Estimated by a model fitted to DFT

MAX-phase Zr2InN(0001) grown on rhombohedral Ba2NF(10-14)
functional: ML-r2SCAN+rVV10
remark: this method failed a lab check: work of separation
work of separation: 1.6 J/m²

orthorhombic Pd7Se4(010) grown on tetragonal HfO2(100)
functional: ML-r2SCAN+rVV10
remark: this method failed a lab check: work of separation
work of separation: 1.3 J/m²

cubic ScPt(110) grown on monoclinic Pt5Se4(001)
functional: ML-r2SCAN+rVV10
work of separation: 2.4 J/m²

Fd-3m Ge(110) on Fm-3m Rb2O(110)
functional: ML-r2SCAN+rVV10
work of separation: 1.1 J/m²

monoclinic CuAl(001) grown on cubic BaS(100)
functional: ML-r2SCAN+rVV10
remark: this method failed a lab check: work of separation
work of separation: 1 J/m²

monoclinic ZrSe3(101) grown on cubic SrTiO3(100)
functional: ML-r2SCAN+rVV10
work of separation: 0.5 J/m²

hexagonal Re(10-10) grown on cubic LaSb(100)
functional: ML-r2SCAN+rVV10
work of separation: 2.6 J/m²

tetragonal Ti5Se4(110) grown on rhombohedral NaLuS2(10-14)
functional: ML-r2SCAN+rVV10
remark: this method failed a lab check: work of separation
work of separation: 0.5 J/m²

monoclinic Ni3Sn4(001) grown on tetragonal Ni3P(100)
functional: ML-r2SCAN+rVV10
work of separation: 2.8 J/m²

hexagonal Co(10-10) grown on trigonal NiTe2(0001)
functional: ML-r2SCAN+rVV10
work of separation: 1.9 J/m²

hexagonal WC(10-10) grown on cubic Ni3Ge(110)
functional: ML-r2SCAN+rVV10
work of separation: 4.8 J/m²

rhombohedral CuGaO2(01-12) grown on rhombohedral KYS2(10-14)
functional: ML-r2SCAN+rVV10
work of separation: 0.7 J/m²

orthorhombic Sr2Nb2O7(010) grown on trigonal Si3N4(10-10)
functional: ML-r2SCAN+rVV10
work of separation: 2.1 J/m²

cubic ZrB12(100) grown on cubic ZnS(110)
functional: ML-r2SCAN+rVV10
remark: this method failed a lab check: work of separation
work of separation: 1.2 J/m²

cubic ZrIr3(100) grown on tetragonal Ti2N(110)
functional: ML-r2SCAN+rVV10
work of separation: 5.6 J/m²

hexagonal MoC(10-10) grown on MoSi2-type OsAl2(110)
functional: ML-r2SCAN+rVV10
remark: this method failed a lab check: work of separation
work of separation: 4 J/m²